At the ML-r2SCAN+rVV10 level, Fe8F7Cl2NO (P2_1/c, monoclinic) shows a m_e* of 2.04 mₑ.
At the ML-r2SCAN+rVV10 level, Cs3RbAg2Sb2 (Pm, monoclinic) shows a m_e* of 0.43 mₑ.